# ML estimates for known or invented materials

When AlHgPS (R3m) is calculated with ML-r²SCAN, the estimated energy band gap is 1.49 eV.
We ran ML-r²SCAN on NiZr2Y (P4mm) and found that its intrinsic resistivity at 300 K is 49 μΩ cm.
When LiAcC2N4 (100) (P2_1/m) is calculated with ML-r²SCAN, the valence band maximum below the vacuum level is 5.34 eV.
When FeCsSe2 (110) (Immm) is calculated with ML-r²SCAN, the valence band maximum below the vacuum level is 4.15 eV.